Predictions of a model fitted to DFT (not simulated directly).

[ML-r²SCAN+rVV10] non-crystalline hafnium scandium oxynitride (Hf₀.₆₁Sc₀.₃₉O₁.₂₆₈N₀.₃₅₈) (remark: a learned potential made the glass): average distance between bonded atoms = 2.117 Å
[ML-r²SCAN+rVV10] non-crystalline LaScLuOx (La:Sc:Lu = 69:21:10) (remark: a learned potential made the glass): average distance between bonded atoms = 2.373 Å
[ML-r²SCAN+rVV10] non-crystalline Si₀.₃₃Te₀.₃₁Mg₀.₂₃Ba₀.₁₃Ox (remark: a learned potential made the glass): average distance between bonded atoms = 2.072 Å
[ML-r²SCAN+rVV10] non-crystalline Zn₀.₃₉Ge₀.₃₇W₀.₁₄In₀.₁Ox (remark: a learned potential made the glass): average distance between bonded atoms = 1.911 Å